Neural-network predictions for real and hypothetical materials.

Compound & Symmetry & Theory & Effective hole mass [m₀] \\
\hline
Ag15Fe2In7S31Sb7 & C2/m & ML-r2SCAN meta-GGA & 3.0 \\